Estimated by a model fitted to DFT

crystal & theory & remark & interface separation energy [J/m²] \\
\hline
triclinic HfZrO₄(101) [baddeleyite (-101)] deposited on CaCd₂P₂(101̄1) & estimated r²SCAN+rVV10 & - & 1 \\
CoSn₂(101) deposited on TiC(100) & estimated r²SCAN+rVV10 & - & 1.6 \\
Nb₄N₅(001) deposited on V₅Si₃(100) & estimated r²SCAN+rVV10 & - & 3.4 \\
Pt₃Ge(112) deposited on NbIr₃(100) & estimated r²SCAN+rVV10 & - & 4.5 \\
LaMg₂(100) deposited on Ag(100) & estimated r²SCAN+rVV10 & - & 1.9 \\
CdAs₂O₆(101̄0) deposited on polar orthorhombic ZrO₂(100) & estimated r²SCAN+rVV10 & - & 2.6 \\
Zr(101̄1) deposited on FeP₂(101) & estimated r²SCAN+rVV10 & this method failed a lab check: work of separation & 4.7 \\
MgO(100) deposited on Cu₂CdGeSe₄(001) & estimated r²SCAN+rVV10 & - & 0.5 \\